Estimates from a network trained on simulations for materials that may not exist

Q: What does ML-r2SCAN+rVV10, quasi-harmonic to first order give for Ba3In2Ga12As14 (Cm)?
A: The r2SCAN-calculated average linear thermal expansivity at T = 300 K is 9.8 ppm/K.

Q: What does ML-r2SCAN, quasi-harmonic to first order give for Ca2ZnCoAg4F12 (No. 14)?
A: The r2SCAN-calculated average linear thermal expansivity at T = 300 K is 19.2 ppm/K.

Q: What does ML-r²SCAN give for NaLiMg2P2 (No. 12)?
A: The α_V/3 at 300 K is 20.4 ppm/K.

Task: estimate the ML-r2SCAN, quasi-harmonic to first order result for C7H5O2I (No. 4).
Answer: r2SCAN-calculated average linear thermal expansivity at T = 300 K 21.2 ppm/K

Q: What does ML-r²SCAN give for Na2V2As2O (No. 139)?
A: The α_V/3 at 300 K is 16.7 ppm/K.

Task: estimate the ML-r2SCAN+rVV10 result for MnCrTh2S6 (No. 14).
Answer: α_V/3 at 300 K 10.5 ppm/K

Task: estimate the ML-r2SCAN, quasi-harmonic to first order result for NbRh5Si (No. 100).
Answer: r2SCAN-calculated average linear thermal expansivity at T = 300 K 7.8 ppm/K

Task: estimate the ML-r2SCAN+rVV10 result for BaSrSiGeP4 (No. 81).
Answer: α_V/3 at 300 K 11.3 ppm/K

Q: What does ML-r²SCAN give for FeNi (No. 123)?
A: The α_V/3 at 300 K is 12.3 ppm/K.

Task: estimate the ML-r2SCAN, quasi-harmonic to first order result for TaCrAl2 (Fm-3m).
Answer: r2SCAN-calculated average linear thermal expansivity at T = 300 K 9.1 ppm/K

Q: What does ML-r2SCAN, quasi-harmonic to first order give for Sr2NbNi26B14 (No. 204)?
A: The r2SCAN-calculated average linear thermal expansivity at T = 300 K is 9.4 ppm/K.

Q: What does ML-r2SCAN, quasi-harmonic to first order give for CrSn2O5 (No. 2)?
A: The r2SCAN-calculated average linear thermal expansivity at T = 300 K is 5.9 ppm/K.

Task: estimate the ML-r2SCAN, quasi-harmonic to first order result for CoFe3O6 (No. 155).
Answer: r2SCAN-calculated average linear thermal expansivity at T = 300 K 6.6 ppm/K

Q: What does ML-r²SCAN give for Cu6Sn5 (C2/c)?
A: The α_V/3 at 300 K is 17.6 ppm/K.

Q: What does ML-r2SCAN, quasi-harmonic to first order give for BaIn2O4 (No. 173)?
A: The r2SCAN-calculated average linear thermal expansivity at T = 300 K is 7.1 ppm/K.

Task: estimate the ML-r2SCAN, quasi-harmonic to first order result for MnRh2Ni (No. 166).
Answer: r2SCAN-calculated average linear thermal expansivity at T = 300 K 10.8 ppm/K